ML estimates for materials that may not exist.

Ga$_{0.5}$In$_{0.5}$As/In$_{0.875}$Ga$_{0.125}$As$_{0.5625}$P$_{0.4375}$ heterojunction, pseudomorphic on GaAs(001); ML-HSE06 with spin–orbit coupling (remark: this method failed a lab check); valence band lineup (first layer measured from the second layer): 0.12 eV
Ag2BeSnSe4 (I-42m); ML-HSE06 with spin-orbit coupling where it matters, averaged at 300 K; ⟨m$_{h}$*⟩ (HSE06): 0.58 m0
Ru(0001) contact to BaO$_{2}$H$_{2}$(001); ML-r2SCAN+rVV10 with HSE06 band edges (remark: this method failed a lab check); electron barrier height: 2.81 eV
Ag$_{2}$Au$_{3}$Mg (R3m), (0001) face; ML-r²SCAN; E$_{surf}$: 0.88 J/m2
YbGa2Co3Ir (P6/mmm), (10-12) surface; ML-RPBE; DFT-RPBE adsorption energy E$_{ads}$ of O: -0.64 eV
In$_{2}$TlKTeSe$_{3}$ (C2/c); ML-r2SCAN+rVV10; ΔH$_{f}$: -0.80 eV/atom
a-Ge$_{0.16}$As$_{0.17}$Te$_{0.42}$S$_{0.25}$; ML-r2SCAN with HSE06's shift (remark: a learned potential made the glass; this method failed a lab check); predicted Tauc gap energy E$_{T}$: 0.89 eV
CoSbMoO$_{6}$ (P-31c); ML-r2SCAN+U; elastic shear modulus: 70 GPa
La$_{5}$SrSe$_{6}$ (C2/m), (100) face; ML-r2SCAN+rVV10; E$_{surf}$: 0.71 J/m2
RbGaH2 (Pnma); ML-r²SCAN (remark: without LO-TO splitting); highest-frequency Γ mode without LO–TO splitting: 1630 cm⁻¹
K2NiF4 (I4/mmm); ML-HSE; predicted band gap: 6.29 eV
Al$_{2}$S (2L); ML-r2SCAN+rVV10 (remark: this method failed a lab check); separation energy per unit area: 0.340 J/m2
beta-ThAs$_{2}$; ML-r2SCAN, quasi-harmonic to first order; mean linear thermal expansion coefficient at room temperature from r2SCAN: 11.1 ppm/°C
RbGaMo2O8 (C2/c); ML-HSE; predicted band gap: 5.39 eV
BaSiO$_{3}$(001)/Re(10-11) junction; ML-r2SCAN+rVV10 (remark: this method failed a lab check); work of separation per unit area: 1.43 J/m2
MoMgSr$_{2}$O$_{6}$ (Pmmn); ML-r2SCANh (remark: without LO-TO splitting); highest-frequency Γ mode without LO–TO splitting: 862 cm⁻¹
crystalline SiTiC$_{2}$ on a ZrO$_{2}$ substrate, with 4.5 O/nm² at the interface; ML-r²SCAN (remark: a learned potential made the glass; this method failed a lab check); effective work function: 3.70 eV
MnTe(10-10)/GaS(0001) [P-6m2] junction; ML-r2SCAN+rVV10 (remark: this method failed a lab check); work of separation per unit area: 0.17 J/m2
BeTe (F-43m), neutral Be vacancy, Be-rich; ML-r²SCAN; formation energy E$_{f}$: 2.55 eV
InAs/GaSb$_{0.3125}$P$_{0.6875}$ heterojunction, pseudomorphic on GaAs(001); ML-HSE06 with spin–orbit coupling (remark: this method failed a lab check); conduction band lineup (second layer measured from the first layer): 0.93 eV
P4/mmm MnPt(101) on Pm-3m BaZrO3(100); ML-r2SCAN+rVV10 (remark: this method failed a lab check); work of separation per unit area: 1.52 J/m2
EuB$_{2}$Se$_{4}$ (P2$_{1}$/c); ML-r²SCAN; elastic shear modulus: 23.9 GPa
Fe$_{0.59}$Hf$_{0.15}$Si$_{0.26}$ amorphous alloy; ML-r²SCAN (remark: a learned potential made the glass); mass density (ρ): 8.41 g/cm^3
Fe$_{5}$CrAlMn$_{5}$ (P6$_{3}$/m); ML-GGA-PBEsol; bulk elastic modulus: 241 GPa